Calculated results with some random noise added

{"compound": "α-Al2O3", "system": "carbon substituting for aluminum next to a missing oxygen atom", "method": "approximate HSE06", "remark": "a lower state of C_Al–v_O(+4) may be missing; C_Al–v_O(+4) may not be converged; C_Al–v_O can rearrange into a lower defect", "binding energy for E_F pinned at the valence band's top [eV]": -0.32}
{"compound": "cubic In2O3", "system": "Hf on In's site next to Zn on In's site", "method": "approximate HSE06", "remark": "the host may rearrange around Zn_In(+1)", "binding energy for E_F pinned at the host's own trapped hole's level [eV]": -0.89}
{"compound": "zircon-type ZrSiO4", "system": "La substituting for Zr adjacent to N substituting for O", "method": "approximate HSE06", "charge-conserving binding energy for La_Zr(-1) + N_O(+2) → La_Zr–N_O(+1) [eV]": 0.93}
{"compound": "monoclinic HfO2", "space_group": "P21/c", "system": "nearest-neighbour configuration of the Cu_i defect and Al occupying one Hf site", "method": "approximate HSE06", "remark": "the host may rearrange around Al_Hf(+1)", "binding energy (Fermi level at the host's own trapped hole's level) [eV]": 0.89}
{"compound": "α-quartz SiO2", "space_group": "P3221", "system": "B on Si's site next to C on O's site", "method": "approximate HSE06", "remark": "B_Si–C_O(-3) has rearranged away from the named sites; B_Si–C_O(-3) may not be converged", "binding energy with the Fermi level at the conduction band's bottom [eV]": -1.49}
{"compound": "hafnon, HfSiO4", "system": "nearest-neighbor pair of phosphorus on the silicon site and nitrogen in place of one oxygen atom", "method": "approximate HSE06", "fixed-charge binding energy (q = -2) [eV]": 0.49}
{"compound": "monoclinic ZrO2", "system": "single Al atom replacing Zr adjacent to Ge occupying one Zr site", "method": "approximate HSE06", "transition level above valence band (0/-1) [eV]": 1.42}
{"compound": "hexagonal La2O3", "system": "complex of N at an O site and a La vacancy", "method": "approximate HSE06", "energy lowering upon pairing, N_O(-1) + v_La(-3) → N_O–v_La(-4) [eV]": -0.47}
{"compound": "zinc-blende BAs", "system": "nearest-neighbor pair of a missing As atom and Si substituting for As", "method": "approximate HSE06", "remark": "Si_As–v_As(0) can rearrange into a lower defect; v_As(0) can rearrange into a lower defect", "E_B (neutral) [eV]": 1.19}
{"compound": "HfZrO4", "space_group": "Pc", "system": "C_O-La_Zr complex, an ordered alloy", "method": "approximate HSE06", "binding energy (attraction positive) for C_O(0) + La_Zr(-1) → C_O–La_Zr(-1) [eV]": 0.47}
{"compound": "c-BN", "system": "V_N-H_i pair", "method": "approximate HSE06", "remark": "v_N–H_i can rearrange into a lower defect; v_N can rearrange into a lower defect", "pair binding energy (v_N(+1) + H_i(0) → v_N–H_i(+1)) [eV]": 3.74}